Estimates for ideal, clean interfaces

surrogate r²SCAN+rVV10 gives a NbSe3(001)/Co2MnGa(110) junction an interfacial work of separation of 1.66 J/m^2.

surrogate r²SCAN+rVV10 predicts that P-3m1 MgBr2(0001) on R-3m RbDyO2(10-11) has an interfacial work of separation of 0.19 J/m^2.

surrogate r²SCAN+rVV10 gives a ZrW2(100)/MgAu(111) junction an interfacial work of separation of 3.42 J/m^2.

surrogate r²SCAN+rVV10 gives a NbIr3(110)/AlInP2(001) [zincblende (100)] junction (remark: this method failed a lab check: work of separation) an interfacial work of separation of 2.92 J/m^2.

surrogate r²SCAN+rVV10 predicts that a ZnSe(110)/K2PtCl6(110) junction has an interfacial work of separation of 0.18 J/m^2.

surrogate r²SCAN+rVV10 predicts that the orthorhombic perovskite-type LaScO3(100)/RuAl(110) interface (remark: this method failed a lab check: a work of adhesion's change between two substrates) has an interfacial work of separation of 1.6 J/m^2.

surrogate r²SCAN+rVV10 gives a PtTe(0001)/Ni3S2(10-11) junction an interfacial work of separation of 0.82 J/m^2.

surrogate r²SCAN+rVV10 gives a cubic CdS(110)/BaZnO2(10-10) junction an interfacial work of separation of 1.19 J/m^2.

surrogate r²SCAN+rVV10 predicts that Cmce CoGe2(110) on Cmcm CrB(111) has an interfacial work of separation of 3.34 J/m^2.

surrogate r²SCAN+rVV10 gives an AuSn(10-10)/LiPd(10-10) junction an interfacial work of separation of 2.35 J/m^2.

surrogate r²SCAN+rVV10 predicts that a WC(11-20)/Ti6Ge5(110) junction has an interfacial work of separation of 4.36 J/m^2.

surrogate r²SCAN+rVV10 gives P63/mmc Lu(10-11) on P63/mmc Ti2GaC(0001) an interfacial work of separation of 3.17 J/m^2.

surrogate r²SCAN+rVV10 gives a Nb5Ge3(110)/VRh3(100) junction an interfacial work of separation of 4.75 J/m^2.

surrogate r²SCAN+rVV10 predicts that a V3S(110)/Nb5B6(010) junction has an interfacial work of separation of 4.98 J/m^2.

surrogate r²SCAN+rVV10 predicts that C2/m Hf2Te(001) on Im-3m Mo(111) has an interfacial work of separation of 2.28 J/m^2.

surrogate r²SCAN+rVV10 gives a CaIn2P2(0001)/As2Te3(001) junction an interfacial work of separation of 0.99 J/m^2.

surrogate r²SCAN+rVV10 predicts that a Cd(10-10)/VB(111) junction has an interfacial work of separation of 2.11 J/m^2.

surrogate r²SCAN+rVV10 predicts that Ia-3 La2O3(110) on P-43m Cu3NbSe4(110) has an interfacial work of separation of 1.02 J/m^2.

surrogate r²SCAN+rVV10 predicts that a Cu2CdGeSe4(001)/Ba3TiS5(001) junction has an interfacial work of separation of 0.74 J/m^2.

surrogate r²SCAN+rVV10 predicts that a Ti2AlN(0001)/YF3(010) junction (remark: this method failed a lab check: work of separation) has an interfacial work of separation of 0.97 J/m^2.

surrogate r²SCAN+rVV10 predicts that a PtAl(111)/BaMg2P2(0001) junction (remark: this method failed a lab check: work of separation) has an interfacial work of separation of 1.94 J/m^2.

surrogate r²SCAN+rVV10 predicts that R-3m RbErO2(0001) on Pm-3m CsPbBr3(100) has an interfacial work of separation of 0.29 J/m^2.

surrogate r²SCAN+rVV10 gives a Ti3Al(0001)/ScB2(0001) junction an interfacial work of separation of 6.42 J/m^2.

surrogate r²SCAN+rVV10 predicts that Pm-3m VIr3(110) on F-43m InAs(110) (remark: this method failed a lab check: work of separation) has an interfacial work of separation of 2.64 J/m^2.

surrogate r²SCAN+rVV10 predicts that Pm-3m HoTl(110) on P63/mmc Ti(0001) has an interfacial work of separation of 2.95 J/m^2.

surrogate r²SCAN+rVV10 predicts that a KSnAs(10-10)/PbS(100) junction has an interfacial work of separation of 0.55 J/m^2.

surrogate r²SCAN+rVV10 predicts that a Ta(100)/Nb5Si3(100) junction has an interfacial work of separation of 4.44 J/m^2.

surrogate r²SCAN+rVV10 gives Pnma IrGe(001) on P-6m2 InSe(0001) (remark: this method failed a lab check: work of separation) an interfacial work of separation of 0.48 J/m^2.

surrogate r²SCAN+rVV10 gives an YGe3(021)/LaMg(110) junction an interfacial work of separation of 2.22 J/m^2.

surrogate r²SCAN+rVV10 predicts that a HgIn(10-14)/OsSb2(110) junction (remark: this method failed a lab check: work of separation) has an interfacial work of separation of 1.37 J/m^2.

surrogate r²SCAN+rVV10 gives Pnnm InS(010) on F-43m YPtSb(110) an interfacial work of separation of 1.38 J/m^2.

surrogate r²SCAN+rVV10 predicts that a VB(010)/MoN(10-11) junction has an interfacial work of separation of 4.95 J/m^2.